Machine-learning estimates, not calculations

Within ML-estimated r²SCAN+rVV10, the Co2Al9(101) [P21/c]/FeAs2(001) [Pnnm] interface (remark: this method failed a lab check: work of separation) is found to have an ideal work of separation of 2.75 J/m^2.

the AlN(10-10) [P63mc]/MgGeP2(100) [I-42d] interface was studied in ML-estimated r²SCAN+rVV10, where its ideal work of separation equals 1.39 J/m^2.

the Ta2Ni(110) [I4/mcm]/CoSi(100) [P213] interface was studied in ML-estimated r²SCAN+rVV10, where its ideal work of separation equals 5.09 J/m^2.

Within ML-estimated r²SCAN+rVV10, the ZrNi3(10-11) [P63/mmc]/RbLuO2(10-14) [R-3m] interface (remark: this method failed a lab check: work of separation) is found to have an ideal work of separation of 1.14 J/m^2.

Within ML-estimated r²SCAN+rVV10, Fm-3m K2S(111) on R-3 MgTiO3(0001) is found to have an ideal work of separation of 1.36 J/m^2.

Within ML-estimated r²SCAN+rVV10, the Ni(111) [Fm-3m]/ZnO(10-10) [P63mc] interface (remark: this method failed a lab check: work of separation) is found to have an ideal work of separation of 1.8 J/m^2.

Within ML-estimated r²SCAN+rVV10, the TaRu(110) [P4/mmm]/Y3Ge5(010) [Fdd2] interface is found to have an ideal work of separation of 3.03 J/m^2.

the RuO2(101) [P42/mnm]/La10Si8O3(10-10) [P6/mmm] interface was studied in ML-estimated r²SCAN+rVV10, where its ideal work of separation equals 3.03 J/m^2.

the Pt(111) [Fm-3m]/Ca2Sn(100) [Pnma] interface was studied in ML-estimated r²SCAN+rVV10 (remark: this method failed a lab check: work of separation), where its ideal work of separation equals 2.65 J/m^2.

the Sn(101) [I41/amd]/NbN(10-10) [P-6m2] interface was studied in ML-estimated r²SCAN+rVV10, where its ideal work of separation equals 1.11 J/m^2.

Within ML-estimated r²SCAN+rVV10, the TeO2(110) [P41212]/La2O3(0001) [P-3m1] interface is found to have an ideal work of separation of 0.9 J/m^2.

the MoB(001) [I41/amd]/C(111) [Fd-3m] interface was studied in ML-estimated r²SCAN+rVV10 (remark: this method failed a lab check: work of separation), where its ideal work of separation equals 5.29 J/m^2.